Estimates from a network trained on simulations (not first-principles results):

InBe2AgS4 in I-42m, No. 121
functional: ML-hybrid DFT (HSE06)
electronic permittivity: 5.5

Li<sub>6</sub>CaBr<sub>7</sub>F in No. 225
functional: ML-DFT (r2SCAN)
electronic permittivity: 3.1

KSm<sub>2</sub>Hf<sub>7</sub>Ta<sub>2</sub>N<sub>15</sub> in No. 12
functional: ML-DFT (r2SCAN)
electronic permittivity: 6.7

BaErAgSe<sub>3</sub> in No. 12
functional: ML-DFT (r2SCAN)
electronic permittivity by r2SCAN: 6.8

Sr<sub>4</sub>ScTaO<sub>8</sub> in No. 65
functional: ML-hybrid DFT (HSE06)
electronic permittivity: 3.7

YInW<sub>2</sub>O<sub>8</sub> in No. 164
functional: ML-hybrid DFT (HSE06)
electronic permittivity: 3.1

Mg<sub>2</sub>NiTa<sub>2</sub>O<sub>8</sub> in No. 15
functional: ML-HSE06, on the structure from r²SCAN+U
electronic permittivity: 3.9

Mg<sub>2</sub>TeO<sub>5</sub> in No. 15
functional: ML-hybrid DFT (HSE06)
electronic permittivity: 3.2

Ba<sub>5</sub>Gd<sub>2</sub>Se<sub>5</sub>O<sub>7</sub> in No. 79
functional: ML-hybrid DFT (HSE06)
electronic permittivity: 4.9

ThIrF<sub>8</sub> in No. 11
functional: ML-hybrid DFT (HSE06)
electronic permittivity: 2.6

Cs<sub>3</sub>K<sub>3</sub>Co<sub>4</sub>H<sub>18</sub> in No. 194
functional: ML-DFT (r2SCAN)
electronic permittivity by r2SCAN: 3.3

Ca2FeO3Br in P4/nmm
functional: ML-hybrid DFT (HSE06)
electronic permittivity: 4.0

Hf<sub>3</sub>GeNbO<sub>6</sub>(AsO<sub>4</sub>)<sub>3</sub> in No. 8
functional: ML-HSE06, on the structure from r²SCAN+U
electronic permittivity: 3.3

W<sub>3</sub>S<sub>4</sub>Se<sub>2</sub> in No. 156
functional: ML-hybrid DFT (HSE06)
electronic permittivity: 10

MgPdTa<sub>2</sub>O<sub>8</sub> in No. 2
functional: ML-hybrid DFT (HSE06)
electronic permittivity: 5.5

Ag2CdGeTe2S2 in P1
functional: ML-DFT (r2SCAN)
electronic permittivity by r2SCAN: 9